amorphous Hf0.71Zr0.17Ta0.09Pb0.03O2.015 by ML-r²SCAN (remark: a learned potential made the glass) → DC dielectric constant 20.3
amorphous In0.65Ga0.2Sn0.15O1.58 by ML-r²SCAN (remark: a learned potential made the glass) → DC dielectric constant 15.2
amorphous Ga0.52Zn0.36Mg0.12O1.26 by ML-r²SCAN (remark: a learned potential made the glass) → DC dielectric constant 11.5
amorphous Ga0.14Ge0.43Se0.43 by ML-r²SCAN (remark: a learned potential made the glass) → DC dielectric constant 19.3
amorphous In0.57Ga0.25Sn0.1Hf0.08O1.59 by ML-r²SCAN (remark: a learned potential made the glass) → DC dielectric constant 15.4
amorphous Sn0.8Zn0.14In0.06Ox by ML-r²SCAN (remark: a learned potential made the glass) → DC dielectric constant 14.8
amorphous calcium silicon yttrium oxynitride (Si/(Ca+Si+Y) = 0.42, Y/(Ca+Si+Y) = 0.06, N/(N+O) = 0.47) by ML-r²SCAN (remark: a learned potential made the glass) → DC dielectric constant 12.7
amorphous Ta0.72Hf0.19Al0.09O2.315 by ML-r²SCAN (remark: a learned potential made the glass) → DC dielectric constant 17.0
amorphous Ta0.68Bi0.32O2.18 by ML-r²SCAN (remark: a learned potential made the glass) → DC dielectric constant 23.2
amorphous Si59Sr32Ni9 oxynitride with 60% N by ML-r²SCAN (remark: a learned potential made the glass) → DC dielectric constant 10.8
amorphous Ge31K30Cu22Co17 oxide by ML-r²SCAN (remark: a learned potential made the glass) → DC dielectric constant 8.7
amorphous Hf0.65Sr0.35O1.65 by ML-r²SCAN (remark: a learned potential made the glass) → DC dielectric constant 16.0